## triclinic Cu$_2$LaNaB$_2$S$_6$ in P1
ML-DFT-HSE06 results
remark: without LO-TO splitting
highest Γ-point phonon frequency: 864 cm^-1